In0.3125Ga0.6875As/In0.3125Al0.6875As on GaSb(001) | ML-HSE06 with spin–orbit coupling (remark: this method failed a lab check) | conduction band offset of In0.3125Al0.6875As with respect to In0.3125Ga0.6875As 0.78 eV
Ga0.1875Al0.8125As/Ga0.9375Al0.0625Sb heterojunction grown on GaAs(001) | ML-HSE06 with spin–orbit coupling (remark: this method failed a lab check) | conduction band offset of Al0.0625Ga0.9375Sb with respect to Al0.8125Ga0.1875As -0.01 eV
Al0.4375In0.5625As/Al0.25In0.75P heterojunction grown on CdSe(110) | ML-HSE06 with spin–orbit coupling (remark: this method failed a lab check) | conduction band offset of In0.75Al0.25P with respect to In0.5625Al0.4375As 0.11 eV
In0.9375Ga0.0625As0.5P0.5/In0.875Ga0.125P on InP(001) | ML-HSE06 with spin–orbit coupling (remark: this method failed a lab check) | conduction band offset of In0.875Ga0.125P with respect to In0.9375Ga0.0625As0.5P0.5 0.25 eV
ZnTe0.125S0.875/Al0.5625Ga0.4375As0.5625P0.4375 heterojunction grown on GaAs(001) | ML-HSE06 with spin–orbit coupling (remark: this method failed a lab check) | conduction band offset of Al0.5625Ga0.4375As0.5625P0.4375 with respect to ZnS0.875Te0.125 0.10 eV
GaSb/Zn0.1875Cd0.8125Se0.5625Te0.4375 heterojunction grown on AlSb(110) | ML-HSE06 with spin–orbit coupling (remark: this method failed a lab check) | conduction band offset of Zn0.1875Cd0.8125Se0.5625Te0.4375 with respect to GaSb -0.27 eV
Al0.75Ga0.25As0.5625P0.4375/Mg0.6875Zn0.3125S heterojunction grown on InP(001) | ML-HSE06 with spin–orbit coupling (remark: this method failed a lab check) | conduction band offset of Zn0.3125Mg0.6875S with respect to Al0.75Ga0.25As0.5625P0.4375 0.35 eV
GaP0.375As0.625/Ga0.5Al0.5As heterojunction grown on In0.5Al0.5P(001) | ML-HSE06 with spin–orbit coupling (remark: this method failed a lab check) | conduction band offset of Al0.5Ga0.5As with respect to GaAs0.625P0.375 0.17 eV
Ga0.625Al0.375N/Zn0.875Cd0.125O heterojunction grown on GaN(10−10) | ML-HSE06 with spin–orbit coupling (remark: this method failed a lab check) | conduction band offset of Cd0.125Zn0.875O with respect to Al0.375Ga0.625N -1.02 eV
Ga0.0625In0.9375As/Cd0.375Zn0.625Se heterojunction grown on InP(001) | ML-HSE06 with spin–orbit coupling (remark: this method failed a lab check) | conduction band offset of Zn0.625Cd0.375Se with respect to In0.9375Ga0.0625As 0.52 eV
Ga0.875In0.125P/Al0.5625In0.4375As heterojunction grown on AlAs(001) | ML-HSE06 with spin–orbit coupling (remark: this method failed a lab check) | conduction band offset of In0.4375Al0.5625As with respect to In0.125Ga0.875P 0.07 eV
AlSb/In0.3125Al0.4375Ga0.25N on In0.1875Ga0.8125N(0001) | ML-HSE06 with spin–orbit coupling (remark: this method failed a lab check) | conduction band offset of In0.3125Al0.4375Ga0.25N with respect to AlSb -0.28 eV
Si0.5Ge0.375Sn0.125/Si on Si0.40625Ge0.59375(001) | ML-HSE06 with spin–orbit coupling (remark: this method failed a lab check) | conduction band offset of Si with respect to Si0.5Ge0.375Sn0.125 -0.49 eV
In0.5Ga0.5As0.9375Sb0.0625/GaSb0.1875As0.8125 heterojunction grown on MgS0.75Te0.25(001) | ML-HSE06 with spin–orbit coupling (remark: this method failed a lab check) | conduction band offset of GaAs0.8125Sb0.1875 with respect to In0.5Ga0.5As0.9375Sb0.0625 0.29 eV
Ga0.4375In0.5625As/Al0.625Ga0.375As0.1875Sb0.8125 heterojunction grown on InP(001) | ML-HSE06 with spin–orbit coupling (remark: this method failed a lab check) | conduction band offset of Al0.625Ga0.375As0.1875Sb0.8125 with respect to In0.5625Ga0.4375As 0.97 eV
ZnO/Ga0.6875Al0.3125N heterojunction grown on Al0.1875Ga0.8125N(0001) | ML-HSE06 with spin–orbit coupling (remark: this method failed a lab check) | conduction band offset of Al0.3125Ga0.6875N with respect to ZnO 0.74 eV
Ga0.75In0.25Sb/In0.1875Al0.25Ga0.5625Sb heterojunction grown on In0.875Al0.125As(001) | ML-HSE06 with spin–orbit coupling (remark: this method failed a lab check) | conduction band offset of In0.1875Al0.25Ga0.5625Sb with respect to In0.25Ga0.75Sb 0.27 eV
Al0.75In0.25Sb/In0.3125Al0.375Ga0.3125As0.6875Sb0.3125 heterojunction grown on GaSb(001) | ML-HSE06 with spin–orbit coupling (remark: this method failed a lab check) | conduction band offset of In0.3125Al0.375Ga0.3125As0.6875Sb0.3125 with respect to In0.25Al0.75Sb -0.77 eV
Ga0.25Al0.75As/In0.1875Al0.8125As0.4375P0.5625 heterojunction grown on Si0.4375Ge0.5625(001) | ML-HSE06 with spin–orbit coupling (remark: this method failed a lab check) | conduction band offset of In0.1875Al0.8125As0.4375P0.5625 with respect to Al0.75Ga0.25As -0.18 eV
GaAs/GaSb0.5P0.5 heterojunction grown on GaAs(001) | ML-HSE06 with spin–orbit coupling (remark: this method failed a lab check) | conduction band offset of GaP0.5Sb0.5 with respect to GaAs 0.34 eV
Si/Ge0.25Si0.75 heterojunction grown on Si0.5Ge0.5(001) | ML-HSE06 with spin–orbit coupling (remark: this method failed a lab check) | conduction band offset of Si0.75Ge0.25 with respect to Si 0.21 eV
Al0.25In0.75As/In0.625Al0.0625Ga0.3125As heterojunction grown on InP(001) | ML-HSE06 with spin–orbit coupling (remark: this method failed a lab check) | conduction band offset of In0.625Al0.0625Ga0.3125As with respect to In0.75Al0.25As -0.19 eV
In0.0625Ga0.9375As0.8125P0.1875/Al0.1875Ga0.8125As0.125Sb0.875 heterojunction grown on GaSb(110) | ML-HSE06 with spin–orbit coupling (remark: this method failed a lab check) | conduction band offset of Al0.1875Ga0.8125As0.125Sb0.875 with respect to In0.0625Ga0.9375As0.8125P0.1875 0.93 eV
Ga0.5625In0.4375As/Ga0.5In0.5As heterojunction grown on GaAs(001) | ML-HSE06 with spin–orbit coupling (remark: this method failed a lab check) | conduction band offset of In0.5Ga0.5As with respect to In0.4375Ga0.5625As -0.01 eV
Ga0.375In0.625P/Al0.4375In0.5625As heterojunction grown on In0.0125Al0.9875As(110) | ML-HSE06 with spin–orbit coupling (remark: this method failed a lab check) | conduction band offset of In0.5625Al0.4375As with respect to In0.625Ga0.375P -0.06 eV
InAs/Mg0.3125Hg0.6875S heterojunction grown on InP(001) | ML-HSE06 with spin–orbit coupling (remark: this method failed a lab check) | conduction band offset of Hg0.6875Mg0.3125S with respect to InAs -0.09 eV
InP/In0.9375Al0.0625As0.75P0.25 on GaAs(001) | ML-HSE06 with spin–orbit coupling (remark: this method failed a lab check) | conduction band offset of In0.9375Al0.0625As0.75P0.25 with respect to InP -0.24 eV
Al0.375Ga0.625As0.8125P0.1875/Ga0.0625Al0.9375As heterojunction grown on InAs(001) | ML-HSE06 with spin–orbit coupling (remark: this method failed a lab check) | conduction band offset of Al0.9375Ga0.0625As with respect to Al0.375Ga0.625As0.8125P0.1875 0.15 eV
Ge0.96875Si0.03125/Ge0.90625Si0.09375 heterojunction grown on AlP(001) | ML-HSE06 with spin–orbit coupling (remark: this method failed a lab check) | conduction band offset of Si0.09375Ge0.90625 with respect to Si0.03125Ge0.96875 -0.08 eV
In0.3125Al0.6875As0.5625P0.4375/AlP heterojunction grown on GaAs(001) | ML-HSE06 with spin–orbit coupling (remark: this method failed a lab check) | conduction band offset of AlP with respect to In0.3125Al0.6875As0.5625P0.4375 -0.48 eV
Al0.3125Ga0.6875As0.125Sb0.875/InP0.1875As0.8125 heterojunction grown on GaSb(001) | ML-HSE06 with spin–orbit coupling (remark: this method failed a lab check) | conduction band offset of InAs0.8125P0.1875 with respect to Al0.3125Ga0.6875As0.125Sb0.875 -0.95 eV
Ga0.6875In0.3125As/In0.75Ga0.25As0.75P0.25 heterojunction grown on In0.375Al0.625As(001) | ML-HSE06 with spin–orbit coupling (remark: this method failed a lab check) | conduction band offset of In0.75Ga0.25As0.75P0.25 with respect to In0.3125Ga0.6875As -0.06 eV